Machine-learning estimates, not calculations

A Te-for-O substitution complexed with C at an interstitial site in α-quartz SiO<sub>2</sub> was studied in ML-predicted HSE, where its pair binding energy for (Te<sub>O</sub>-C<sub>i</sub>)<sup>+2</sup> from Te<sub>O</sub><sup>0</sup> + C<sub>i</sub><sup>+2</sup> (positive means attraction) equals 1.74 eV.
Within ML-HSE, an Al-for-Ga substitution complexed with a Cd-for-Zn substitution in ZnGaInO<sub>4</sub> (space group No. 10) (ordered alloy) is found to have a pair binding energy for E<sub>F</sub> at the CBM (positive means attraction) of 0.05 eV.
Au at a substitutional site complexed with B at a substitutional site in diamond-cubic Ge was studied in ML-estimated HSE, where its pair binding energy for (Au<sub>Ge</sub>-B<sub>Ge</sub>)<sup>-2</sup> from Au<sub>Ge</sub><sup>-1</sup> + B<sub>Ge</sub><sup>-1</sup> (positive means attraction) equals -0.38 eV.
C at an interstitial site complexed with Na at an interstitial site in rutile SnO<sub>2</sub> (space group No. 136) was studied in ML-estimated HSE, where its pair binding energy for (C<sub>i</sub>-Na<sub>i</sub>)<sup>+3</sup> from C<sub>i</sub><sup>+2</sup> + Na<sub>i</sub><sup>+1</sup> (positive means attraction) equals -0.37 eV.